These calculated values have been blurred a little, so none is exact.

This section concerns the Si–vacancy pair moving on the Zr sublattice in rock salt zirconium nitride (remark: The lowest form has the vacancy as far from the guest as the definition allows, so they may repel, and be kept together only by the definition), whose max. ETS over solute jumps in approximate r²SCAN is about 1.27 eV.
Note that the approximate r²SCAN max. ETS over solute jumps for the Cu–vacancy pair moving on the Cd sublattice in zinc blende cadmium telluride (q=-3) (remark: The guest and the vacancy have formal charges of one sign, so they may repel, and be kept together only by the definition) is about 1.42 eV.
Approximate HSE06 | the In–vacancy pair moving on the C sublattice in diamond-cubic carbon (q=-2, unpaired electrons: 1) (remark: r2SCAN's barrier changed by -0.86 eV from the smaller supercell to the larger, so it may not be converged in the cell's size) | max. ETS over solute jumps | about 10.9 eV
Approximate HSE06 puts the max. ETS over solute jumps for the N–vacancy pair moving on the O sublattice in bixbyite yttria (q=+1) at 1.08 eV.
The max. ETS over solute jumps for Na migration by the vacancy mechanism in CaF2 (Fm-3m, fluorite-type, on Ca's site, paired with a vacancy of Ca, charge -3) (remark: The guest and the vacancy have formal charges of one sign, so they may repel, and be kept together only by the definition), according to approximate HSE06, is 1.55 eV.
When the Pd–vacancy pair moving on the Rh sublattice in fcc rhodium metal is treated with approximate r²SCAN, the max. ETS over solute jumps is 1.87 eV.
